These calculated values have been blurred a little, so none is exact

formula  system  functional  remark  (3-/4-) CTL above the VBM [eV]
monoclinic hafnium(IV) oxide  N(i)-Ta(Hf) complex  approximate DFT-HSE06  Ta_Hf–N_i can rearrange into a lower defect  5.36